| Compound | Space group | Case | Method | Result |
|---|---|---|---|---|
| RaO3 | Cm, monoclinic | - | ML-r²SCAN+rVV10 | density-of-states mass of conduction electrons 2.6 m_0 |
| ZnGaAlTeS3 | P1, triclinic | absolute temperature 300 K | ML-r²SCAN+rVV10 | median τ of heat-carrying phonons 55 ps |
| Ba8InSi3Rh4 | Cmcm, orthorhombic | - | ML-r²SCAN+rVV10 | elastic stiffness constant C13 20 GPa |
| I41/amd YSi2(103) on I-42d CaGeN2(001) | - | - | ML-r²SCAN+rVV10 | interfacial dipole energy 1.1 eV |
| La3Pd2Tl3 | P-62m, hexagonal | - | ML-DFT (r2SCAN) | formation energy with SOC -0.7 eV per atom |
| TbMgTi4 | Cmme | - | ML-DFT (r2SCAN) | Poisson's ratio ν 0.29 |
| K2NaMnO4 | P21/m | - | ML-r²SCAN+U | highest lattice vibrational frequency 871 cm⁻¹ |
| BaCu2In | Fm-3m, cubic | - | ML-DFT (r2SCAN) | incompressibility K 46 GPa |
| BaReO3 | Pnma, orthorhombic | - | ML-DFT (r2SCAN) | vibrational Helmholtz free energy at 50 K 57 meV atom⁻¹ |
| actinium oxyiodide | P4/nmm, tetragonal | - | ML-r²SCAN+rVV10 | incompressibility K 30 GPa |
| Cs4CdAsP | R-3m, rhombohedral | - | ML-r²SCAN+rVV10 | vibrational Helmholtz free energy at 50 K 13 meV atom⁻¹ |
| BaSr2Sc2O6 | I4/mmm | - | ML-r²SCAN + spin-orbit coupling | spin-splitting energy ΔE (VB) 0.0 meV |
| ScRh3Ge2 | P6mm | - | ML-DFT (r2SCAN) | real part of the dielectric constant at a wavelength of 633 nm -1 |
| Ti2SiO5 | I4_1/amd, tetragonal | - | ML-r²SCAN+U shifted to the HSE06 gap | absorption threshold for vertical transitions at α = 10 μm⁻¹ 3.3 eV |
| CoRh4ZnGa2 | P4/mmm, tetragonal | - | ML-DFT (r2SCAN) | ωp,min 4.1 eV |
| Ca2Pd3ZnGe4 | P-4m2, tetragonal | - | ML-DFT (r2SCAN) | elastic stiffness constant C44 27 GPa |